Surrogate-model predictions

baddeleyite-type HfO2, Y on the Hf sublattice and Cr at an interstitial site side by side by estimated HSE06 -> binding energy (positive if they attract) (Fermi level at mid-gap) 0.64 eV